Machine-learning estimates for known or invented materials (not calculations):

Calculations on Sc2SnC MAX phase with ML-DFT (r2SCAN) yield a formation energy from the elements of -0.76 eV per atom. With ML-r2SCAN+rVV10, we obtain for the (110) facet of aluminum tungsten carbide (Al3WC4) [Pm-3m] a work function of 4.55 eV.